Estimates for ideal, clean interfaces

film of Pmn2_1 Cu2CdSiS4(010) on P-3m1 HfSe2(0001)
functional: estimated r²SCAN+rVV10
separation work: 0.31 J/m^2

film of Im-3m W(111) on P6/mmm TiB2(0001)
functional: estimated r²SCAN+rVV10
separation work: 5.02 J/m^2